Output of a DFT surrogate for known or invented materials (not calculations)

ML-r²SCAN gives crystalline TaZr on amorphous ZrO2 (remark: a learned potential made the glass) a unrelaxed work of separation of 4.05 J/m².
an ML model of a dielectric-dependent hybrid + spin-orbit coupling gives the junction between PbHf0.25Ge0.75O3 and BaSnO3 on SrHfO3(001) (remark: this method failed a lab check) a hole barrier from the first layer into the second of 1.24 eV.
ML-r²SCAN+rVV10 gives the (001) surface of Ba7Li3Bi18Pt2Rh3 (P4/nmm) a work function of 3.62 eV.
ML-r²SCAN predicts that DyCa intermetallic (Pm-3m, No. 221) has a bulk modulus of 27.3 GPa.
ML-HSE06+D3 gives the bismuth indium telluride Bi3In5Te12 (Ia-3d, No. 230) an electronic permittivity of 14.4.
ML-r²SCAN gives the tin zirconium titanium oxide Sn5ZrTi4O15 (Cmm2, No. 35) an electronic permittivity by r2SCAN of 5.87.
an ML model of a dielectric-dependent hybrid + spin-orbit coupling predicts that the junction between SrZrO3 and Ba0.5Sr0.5HfO3 on LaYO3(001) (remark: this method failed a lab check) has an electron barrier from the first layer into the second of 0.18 eV.
ML-r²SCAN gives a film of PtHf on amorphous Al2O3 (remark: a learned potential made the glass) a unrelaxed work of separation of 2.97 J/m².